Estimated by a model fitted to DFT

CuS(0001) [P6₃/mmc]/GaN(111)A [F4̄3m] interface by ML-predicted r²SCAN+rVV10 (remark: this method failed a lab check: work of separation) → interfacial work of separation 1.96 J m⁻²